Neural-network predictions for real and hypothetical materials:

compound, symmetry, system, functional, ionization potential [eV]
PtGeSeS2(20-1) surface, "C2/m, no. 12", from the bulk band edges, ML-HSE06, 6.15
CaZn2Sb2(11-20) surface, "P-3m1, no. 164", from the bulk band edges, ML-HSE06, 4.04
CaPuO2I(10-2) surface, "P2_1/m, no. 11", from the bulk band edges, ML-HSE06, 4.71
Ni3PtO5(110) surface, "C2/m, no. 12", from the bulk band edges, ML-r²SCAN+U, 5.45